Surrogate-model predictions

Within ML-estimated r2SCAN+rVV10, Im-3m Na(100) on Pnnm FeAs2(101) (remark: this method failed a lab check: work of separation) is found to have a W_sep of 1.2 J/m^2.

a cubic calcium(111)/rhombohedral nickel carbide (01-12) stack was studied in ML-estimated r2SCAN+rVV10, where its W_sep equals 2.9 J/m^2.

a rock-salt lanthanum bismuthide (100)/cubic ScPd3(110) stack was studied in ML-estimated r2SCAN+rVV10, where its W_sep equals 2.18 J/m^2.

Within ML-estimated r2SCAN+rVV10, a hexagonal nickel nitride (10-11)/orthorhombic Y3Ge5(011) stack is found to have a W_sep of 3.19 J/m^2.

a hexagonal hafnium(10-10)/cubic iron monosilicide (100) stack was studied in ML-estimated r2SCAN+rVV10 (remark: this method failed a lab check: work of separation), where its W_sep equals 4.44 J/m^2.

Within ML-estimated r2SCAN+rVV10, a trigonal CaMg2Bi2(0001)/hexagonal sodium phosphide (0001) stack is found to have a W_sep of 1.21 J/m^2.

Within ML-estimated r2SCAN+rVV10, a bcc tungsten(111)/α-MoB(001) stack is found to have a W_sep of 4.74 J/m^2.

a cubic Nb3Pt(100)/C15 LuIr2(100) stack was studied in ML-estimated r2SCAN+rVV10, where its W_sep equals 5.34 J/m^2.

Within ML-estimated r2SCAN+rVV10, a hexagonal cadmium(10-10)/fcc platinum(111) stack is found to have a W_sep of 2.95 J/m^2.

Within ML-estimated r2SCAN+rVV10, a rock-salt gadolinium antimonide (100)/cubic cesium hexafluorogermanate (111) stack (remark: this method failed a lab check: work of separation) is found to have a W_sep of 0.56 J/m^2.

Within ML-estimated r2SCAN+rVV10, Im-3m Li(100) on C2/m Ta2Te3(20-1) is found to have a W_sep of 1.38 J/m^2.

calcium(001)/Ta-terminated ditantalum nitride (10−11) was studied in ML-estimated r2SCAN+rVV10 (remark: this method has passed no lab check, and failed one on pairs that react), where its W_sep equals 2.51 J/m^2.